Rough figures, taken from calculations and perturbed at random.

What does approximate r²SCAN+rVV10 with HSE06 band edges give for the Ec(PtS) - Ec(Mg2SiO4) of PtS(110) [P42/mmc] deposited on Mg2SiO4(100) [Pnma]? about -1.92 eV.
Entry for a substitutional Ge impurity at the Al site neighboring an O vacancy defect in corundum (alumina) (remark: Ge_Al–v_O can rearrange into a lower defect): approximate HSE06 pair binding energy (positive = bound) for Fermi energy at mid-gap = 1.7 eV.
What does approximate HSE06 give for the metastable (1+/0) level's depth below the conduction band minimum of C on N's site next to C on N's site in Si2N2O (Cmc21)? about 6.06 eV.
For reference, the approximate r²SCAN+rVV10 work per unit area to separate the interface into two free surfaces for P-6m2 WC(11-20) on P63/mmc C(0001) is 0.57 J m⁻².
The Ev(Zn0.625Cd0.375S0.625Se0.3125Te0.0625) - Ev(ZnSe) for the Zn0.625Cd0.375S0.625Se0.3125Te0.0625/ZnSe interface on ZnSe(110), according to approximate HSE06 with spin–orbit coupling, is about -0.06 eV.
Approximate HSE06 predicts the (3-/4-) level's depth below the conduction band minimum for a substitutional Ca impurity at the Ga site neighboring a Ga vacancy defect in monoclinic gallium oxide (remark: Ca_Ga–v_Ga(-3) may not be converged; Ca_Ga–v_Ga(-4) may not be converged; Ca_Ga–v_Ga can rearrange into a lower defect) to be about 1.8 eV.
With approximate r2SCAN, the (1-/2-) level relative to the valence band maximum for antisite N on the B sublattice neighboring a substitutional O impurity at the N site in h-boron nitride (P63/mmc, no. 194) (remark: some electrons of N_B–O_N(-2) may be the host's own) is about 4.32 eV.
